Estimated by a model fitted to DFT

I4/mcm Ba3SiO5(001)/Pnma Ca2Si(001) by surrogate r2SCAN+rVV10 -> work of interfacial separation 0.68 J m⁻²
P6/mmm NdGa2(0001)/Pm-3m PrCd(111) by surrogate r2SCAN+rVV10 -> work of interfacial separation 2.29 J m⁻²
film of Sr(111) on X2 oxyorthosilicate-structured Y2SiO5(001) by surrogate r2SCAN+rVV10 (remark: this method failed a lab check: a work of adhesion's change between two substrates) -> work of separation (WoS) 1 J m⁻²
P6_3/mmc Be(0001)/Pnma NiSi(001) by surrogate r2SCAN+rVV10 -> work of interfacial separation 2.85 J m⁻²
Im-3m Cs(111)/P-3m1 Sb2Te(0001) by surrogate r2SCAN+rVV10 -> work of interfacial separation 0.67 J m⁻²
P6_3/mmc Ru(0001)/I4/mcm Ta2Si(112) by surrogate r2SCAN+rVV10 -> work of interfacial separation 5.16 J m⁻²
P6_222 TaGe2(0001)/Pa-3 PdAs2(111) by surrogate r2SCAN+rVV10 -> work of interfacial separation 2.53 J m⁻²
P2_1/m PbTi3O7(100)/P-3m1 Mg3Nb6O11(11-20) by surrogate r2SCAN+rVV10 -> work of interfacial separation 1.99 J m⁻²